Approximate values from a learned model for real and hypothetical materials.

When K3CoO4 [Fmm2, orthorhombic] is calculated with ML-r²SCAN+U, the predicted band gap is 1.24 eV.

We ran ML-r²SCAN on WBeIr2 [I4/mmm, tetragonal] and found that its predicted band gap is 0.00 eV.

We ran ML-r²SCAN on Ca3Pd4P4 [Pmmm] and found that its predicted band gap is 0.00 eV.

When Ti3V2Sn3As2P3 [P63/mcm, hexagonal] is calculated with ML-r²SCAN, the predicted band gap is 0.00 eV.

When CuVO4 [Pbcn, orthorhombic] is calculated with ML-r²SCAN+U, the predicted band gap is 0.68 eV.

We ran ML-r²SCAN on Zn2AuSbO6 [Cm] and found that its predicted band gap is 1.43 eV.

We ran ML-r²SCAN on LiTa2O4N [Cmcm] and found that its predicted band gap is 3.09 eV.

We ran ML-r²SCAN on CrAs2F [Cmcm] and found that its predicted band gap is 0.00 eV.